Predictions of a model fitted to DFT for materials that may not exist (not first-principles results)

Sc₂Ti₃Fe₃O₁₂ (Pnma) by ML-r2SCAN+U -> Poisson ratio 0.319
La₂Cu₄Zn₃Sn (P4̄m2) by ML-r2SCAN -> Poisson ratio 0.408
In2GeTe (P63/mmc) by ML-r2SCAN -> Poisson ratio 0.300
Ir₂CoAl (P4/mmm) by ML-r2SCAN -> Poisson ratio 0.302
RhZn₂ (I4/mcm) by ML-r2SCAN -> Poisson ratio 0.328
C14H13N5OZn (P-1) by ML-r2SCAN+rVV10 -> Poisson ratio 0.329
TaSn2Mo (P-1) by ML-r2SCAN -> Poisson ratio 0.286
Cr5Al8 (R3m) by ML-r2SCAN -> Poisson ratio 0.204